Estimates, from a fitted model

Columns: ML-estimated bulk modulus B [GPa]; ML-estimated thermal conductivity [W m⁻¹ K⁻¹]; ML-estimated formation enthalpy [eV atom⁻¹]; ML-estimated volume per atom [Å³]; ML-estimated Debye temperature [kelvins]
V$_{2}$Al$_{19.19}$Mg$_{1.01}$, 90 14.0 -0.13 16.6 461
ReFeSr$_{2}$O$_{6}$, 170 2.91 -2.4 12.3 404
Zr3GeC2, 180 27.0 -1.0 15.0 560
CdZn$_{2}$Tb$_{2}$Ge$_{3}$, 79 14.8 -0.56 20 297
Rb$_{0.25}$Cs$_{0.75}$F, 26 0.69 -2.9 26 184
Li$_{6}$Ge$_{2}$O$_{7}$ (C2/m), 73 6.0 -2.3 10.2 595
ScB$_{3}$O$_{6}$, 150 17.3 -3.0 9.2 800
BaZnC$_{2}$O$_{6}$, 68 1.95 -2.1 12.3 363
IrCrLiO$_{4}$, 120 4.62 -1.7 10.2 403
HoYO$_{3}$, 150 3.80 -3.9 14.3 449
GaCd$_{4}$BeLiTe$_{7}$, 40 1.36 -0.53 30 180
EuGe$_{6}$, 64 7.1 -0.26 21 276
Tl$_{2}$MgY$_{2}$Se$_{5}$, 40 0.96 -1.5 27 198
Rh$_{2}$Mn$_{0.95}$V$_{0.05}$Ge, 200 18.1 -0.57 13.7 310
BaTi(VO4)2, 61 2.29 -2.9 14.9 385
Cu$_{0.33}$Zn$_{0.67}$SeO$_{3}$, 45 1.99 -1.2 13.5 310
Pb$_{2}$MoTi$_{2}$O$_{8}$, 72 1.38 -2.4 13.4 301
Ta$_{2}$P$_{4}$O$_{15}$, 80 5.7 -2.7 13.9 444
Mn3Ga2(SiO4)3, 170 3.64 -2.7 10.2 633
TmP$_{12}$Ru$_{4}$, 180 6.4 -0.66 15.1 559
Au$_{3}$Hf$_{3}$C, 180 10.6 -0.70 17.0 234
W$_{3}$Pd$_{2}$N (P4$_{1}$32), 360 10.6 -0.16 13.3 359
Cr$_{2}$Si, 170 9.5 -0.28 12.0 678
Ba$_{1.2}$Sr$_{1.8}$WNbO$_{8.5}$ (R-3m), 100 1.07 -3.0 14.2 365